Predictions of a model fitted to DFT for real and hypothetical materials (not calculations)

With ML-r2SCAN+rVV10 with HSE06 band edges, we obtain for P63/mmc MoS2(0001) on Cmcm Ta3N5(001) a valence band offset (film relative to the substrate) of -0.56 eV. With ML-r2SCAN+rVV10 with HSE06 band edges, we obtain for F-43m SiGe(110) on F-43m GaP(110) a valence band offset (film relative to the substrate) of 0.81 eV. Calculations on Cmcm AgCuS(110) deposited on Pnma SrH2(001) with ML-r2SCAN+rVV10 with HSE06 band edges yield a valence band offset (film relative to the substrate) of 1.67 eV. With ML-r2SCAN+rVV10 with HSE06 band edges, we obtain for P4_2/mnm FeGa3(001) deposited on F-43m BeSe(111)A a valence band offset (film relative to the substrate) of 1.23 eV. With ML-r2SCAN+rVV10 with HSE06 band edges, we obtain for Fddd BaAu2P4(001) deposited on P-3m1 MgO2H2(0001) a valence band offset (film relative to the substrate) of 1.00 eV. With ML-r2SCAN+rVV10 with HSE06 band edges, we obtain for Cmc2_1 Mg2PN3(100) deposited on C2/c Y2MoO6(110) a valence band offset (film relative to the substrate) of 1.79 eV. Calculations on F-43m SiGe(110) on I-42d CuGaSe2(101), fit 2 with ML-r2SCAN+rVV10 with HSE06 band edges yield a valence band offset (film relative to the substrate) of 0.64 eV. Calculations on Fm-3m KI(100) deposited on Pmc2_1 ScAlN2(110) [wurtzite (10-10)], coincidence cell 3 with ML-r2SCAN+rVV10 with HSE06 band edges yield a valence band offset (film relative to the substrate) of -1.16 eV. With ML-r2SCAN+rVV10 with HSE06 band edges, we obtain for P-3m1 CaZn2As2(0001) deposited on Fd-3m Ge(110), coincidence cell 2 a valence band offset (film relative to the substrate) of -0.26 eV. Calculations on Ia-3 Dy2O3(110) deposited on P2_1/m PbTi3O7(001) with ML-r2SCAN+rVV10 with HSE06 band edges (remark: 4f levels left out) yield a valence band offset (film relative to the substrate) of -0.90 eV. Calculations on I4_1/amd LuVO4(100) deposited on Fm-3m GeTe(110) with ML-r2SCAN+rVV10 with HSE06 band edges yield a valence band offset (film relative to the substrate) of -4.26 eV. Calculations on Pa-3 RuS2(100) deposited on P-4m2 InGaP2(001) [zincblende (100)] with ML-r2SCAN+rVV10 with HSE06 band edges yield a valence band offset (film relative to the substrate) of -0.67 eV. With ML-r2SCAN+rVV10 with HSE06 band edges, we obtain for P6_3/mmc MoS2(0001) deposited on F-43m CuBr(110) a valence band offset (film relative to the substrate) of 0.02 eV. With ML-r2SCAN+rVV10 with HSE06 band edges, we obtain for I4/mcm SrS2(112) deposited on Fd-3m ZnGa2O4(110) a valence band offset (film relative to the substrate) of 3.08 eV. Calculations on C2/m As2Te3(001) deposited on R-3m NiBr2(0001) with ML-r2SCAN+rVV10 with HSE06 band edges yield a valence band offset (film relative to the substrate) of 2.12 eV. With ML-r2SCAN+rVV10 with HSE06 band edges, we obtain for P-4m2 Si3Ge(112) [diamond structure (110)] deposited on F-43m InAs(110), coincidence cell 3 a valence band offset (film relative to the substrate) of 0.39 eV.